Values estimated by a neural network for possibly hypothetical materials:

K5V3O10 in P41212
functional: ML-r²SCAN
largest atomic moment: 0.71 μB

Ir₂TiY in Fm-3m
functional: ML-r²SCAN
largest atomic moment: 0.356 μB

Au₁₃Ag₂Co₁₅Mn₂ in Im-3m
functional: ML-r²SCAN
largest atomic moment: 3.84 μB

Co₁₄Al₄₈SiAs in Immm
functional: ML-r²SCAN
largest atomic moment: 0.47 μB